Machine-learning estimates, not calculations

[estimated HSE06] diamond cubic Si, pair made of a vanadium interstitial and substitutional indium: binding energy (energy released on pairing) for EF at the VBM = 0.98 eV
[surrogate HSE06] wurtzite ZnO, As replacing an O atom next to a Re atom occupying a Zn site: binding energy (positive if they attract) (between neutral defects) = 2.19 eV
[ML-estimated HSE06] alpha-Al2O3 in R-3c, one F atom in place of a host O atom and substitutional K on the Al site on neighbouring sites: binding energy of the +2 complex = 0.77 eV
[estimated HSE06] beta-Ga2O3 in C2/m, In on Ga's site next to Mo on Ga's site: binding energy (positive if they attract) (In_Ga(0) + Mo_Ga(+3) → In_Ga–Mo_Ga(+3)) = -0.08 eV
[surrogate HSE06] wurtzite GaN, first-neighbour pair formed by interstitial Cr and the Nb_Ga substitutional defect: complex binding energy with E_F at the conduction band's bottom = 1.09 eV
[surrogate HSE06] cubic AlAs, nearest-neighbor pair of a vacancy on the Al site and the Al vacancy: defect-pair binding energy for v_Al(0) + v_Al(0) → v_Al–v_Al(0) = 0.94 eV
[estimated HSE06] β-Si3N4, C interstitial and a single O atom replacing N on neighbouring sites: binding energy (positive if they attract) (O_N(+1) + C_i(-1) → O_N–C_i(0)) = 2.32 eV
[ML-HSE06] rutile SnO2, one Na atom in place of a host Sn atom next to substitutional P on the Sn site: energy lowering upon pairing, Na_Sn(0) + P_Sn(+1) → Na_Sn–P_Sn(+1) = 1.32 eV
[surrogate HSE06] InGaZnO4 in P2/m, Na on Ga's site next to interstitial F, an ordered alloy: binding energy associated with Na_Ga(-2) + F_i(-1) → Na_Ga–F_i(-3) = -0.13 eV
[ML-HSE06] 4H-SiC in P63mc, nearest-neighbor pair of a F interstitial and a C vacancy: binding energy of the pair in charge state +3 = 1.88 eV
[ML-HSE06] anatase TiO2, Al on the Ti site paired with an Y_Ti substitution: binding energy in the neutral charge state = 0.81 eV
[ML-HSE06] rutile GeO2 in P42/mnm, nearest-neighbor pair of a Si atom occupying an O site and Nb in place of one Ge atom: binding energy of the complex formed via Nb_Ge(+1) + Si_O(+6) → Nb_Ge–Si_O(+7) = -1.5 eV
[ML-estimated HSE06] polar orthorhombic HfO2, H_i interstitial beside an extra, interstitial F atom: defect-pair binding energy for F_i(0) + H_i(+1) → F_i–H_i(+1) = 0.2 eV
[ML-HSE06] monoclinic ZrO2 in P21/c, Ga_Zr-W_Zr pair: fixed-charge binding energy (q = 0) = 0.42 eV
[estimated HSE06] cubic Sc2O3 in Ia-3, Nb_Sc-F_i complex: energy lowering upon pairing, Nb_Sc(0) + F_i(-1) → Nb_Sc–F_i(-1) = 0.23 eV
[ML-HSE06] C in Fd-3m, Hf on C's site next to Sb on C's site: binding energy when E_F lies at the valence band's top = -0.45 eV
[ML-predicted HSE06] alpha-SnO in P4/nmm, single In atom replacing Sn as a nearest neighbour of W at a site normally held by Sn: defect-pair binding energy for In_Sn(-1) + W_Sn(+2) → In_Sn–W_Sn(+1) = 0.47 eV
[ML-estimated HSE06] CaF2 in Fm-3m, substitutional Sb on the Ca site and an extra Cu atom between lattice sites on neighbouring sites: binding energy in the neutral charge state = 2.85 eV
[surrogate HSE06] zinc-blende InP in F-43m, Zn on In's site next to interstitial O: defect-pair binding energy for Zn_In(-1) + O_i(0) → Zn_In–O_i(-1) = 0.12 eV
[ML-HSE06] cubic GaAs, complex of Cd replacing a Ga atom and an extra, interstitial Na atom: binding energy (positive if they attract) (between neutral defects) = 1.77 eV
[estimated HSE06] rhombohedral LaAlO3, Sr on the La site next to a Ta atom occupying a La site: binding energy of the complex formed via Sr_La(0) + Ta_La(+2) → Sr_La–Ta_La(+2) = 0.27 eV
[ML-estimated HSE06] cubic In2O3, zirconium in place of one indium atom beside sulfur in place of one oxygen atom: charge-neutral pair binding energy = -0.25 eV
[ML-predicted HSE06] zinc-blende GaSb, one C atom in an interstitial position with the Co_i defect as its nearest neighbour: pair binding energy for a Fermi level at the conduction band's bottom = 1.11 eV
[surrogate HSE06] hafnon, HfSiO4, Sr_Si-Te_O complex: binding energy of the complex formed via Sr_Si(+1) + Te_O(+3) → Sr_Si–Te_O(+4) = 4.42 eV